a-Si0.9Sc0.1O1.95/ML MoTe2 / ML-r2SCAN with hybrid band edges (remark: a learned potential made the glass; this method failed a lab check) / E_c(Si0.9Sc0.1O1.95) - E_c(MoTe2): 2.41 eV
a-Si0.7Mg0.3O1.7/GaN / ML-r2SCAN with hybrid band edges (remark: a learned potential made the glass; this method failed a lab check) / E_c(Si0.7Mg0.3O1.7) - E_c(GaN): 3.55 eV
amorphous Al0.9Tm0.1O1.29N0.14 on GaN / ML-r2SCAN with hybrid band edges (remark: a learned potential made the glass; this method failed a lab check; 4f levels left out) / E_c(Al0.9Tm0.1O1.29N0.14) - E_c(GaN): 2.26 eV
a-La0.6Ta0.4O1.9/SiGe / ML-r2SCAN with hybrid band edges (remark: a learned potential made the glass; this method failed a lab check) / E_c(La0.6Ta0.4O1.9) - E_c(SiGe): 2.07 eV
a-Ti0.7In0.3O1.85/4H-SiC / ML-r2SCAN with hybrid band edges (remark: a learned potential made the glass; this method failed a lab check) / E_c(Ti0.7In0.3O1.85) - E_c(4H-SiC): -0.45 eV
a-Y2O3/AlGaAs2 / ML-r2SCAN with hybrid band edges (remark: a learned potential made the glass; this method failed a lab check) / E_c(Y2O3) - E_c(AlGaAs2): 1.02 eV
a-Al2Mg2O5/InSb / ML-r2SCAN with hybrid band edges (remark: a learned potential made the glass; this method failed a lab check) / E_c(Al2Mg2O5) - E_c(InSb): 3.16 eV
a-Hf2Y2O7/ML MoSe2 / ML-r2SCAN with hybrid band edges (remark: a learned potential made the glass; this method failed a lab check) / E_c(Hf2Y2O7) - E_c(MoSe2): 2.65 eV
a-Co2O3/ML MoTe2 / ML-r2SCAN with hybrid band edges (remark: a learned potential made the glass; this method failed a lab check) / E_c(Co2O3) - E_c(MoTe2): 0.26 eV
a-Sn0.9Al0.1O1.95/GaN / ML-r2SCAN with hybrid band edges (remark: a learned potential made the glass; this method failed a lab check) / E_c(Sn0.9Al0.1O1.95) - E_c(GaN): -1.05 eV
a-Y0.6Zr0.4O1.7/InGaAs2 / ML-r2SCAN with hybrid band edges (remark: a learned potential made the glass; this method failed a lab check) / E_c(Y0.6Zr0.4O1.7) - E_c(InGaAs2): 2.63 eV
a-Ca0.6La0.4O1.2/4H-SiC / ML-r2SCAN with hybrid band edges (remark: a learned potential made the glass; this method failed a lab check) / E_c(Ca0.6La0.4O1.2) - E_c(4H-SiC): -0.40 eV